compound  space group  case  functional  result
Ca8Ga2In  Imm2  -  ML-r2SCAN meta-GGA  absorptive part of the interband relative permittivity at 2 eV 16.6
Sr3Au2Fe9  Immm  -  ML-r2SCAN meta-GGA  reflectance (λ = 450 nm) 50.5 %
Sn2Cr2Y  P4/nmm  -  ML-r2SCAN meta-GGA  absorptive part of the interband relative permittivity at 5 eV 8.5
PdSe6Cl2  C2/m  -  ML-HSE06 hybrid DFT  estimated minimum vertical gap between the valence and conduction bands 1.75 eV
Al2SiS  I-42d  -  ML-r2SCAN meta-GGA  abs(d_h) 0.03 pC/N
Nb3Ge2  P4/mbm  -  ML-r2SCAN meta-GGA  stiffness coefficient c33 274 GPa
ordered Mg0.5Hg0.5Te  P2_1/c  at 300 K  ML-r²SCAN+rVV10  wavenumber below which vibrational modes carry 90% of the heat current 86 cm⁻¹
Pd2Mg2Ca3  Immm  -  ML-r2SCAN meta-GGA  absorptive part of the interband relative permittivity at 3 eV 4.51
SrTe2Pd3  P4/mmm  -  ML-r2SCAN meta-GGA  universal anisotropy index (5G_V/G_R + K_V/K_R − 6) 1.33
RbBiBr4  P2/m  -  ML-r²SCAN + spin-orbit coupling  r2SCAN band gap with spin-orbit coupling 2.22 eV
calcium diselenite (CaSe2O5)  Pbca  at 300 K  ML-r2SCAN meta-GGA  lattice thermal conductivity 1.02 W/m-K
HgCs7I2Br14  Pnna  -  ML-r²SCAN+rVV10  formation energy per atom including spin-orbit coupling -1.34 eV per atom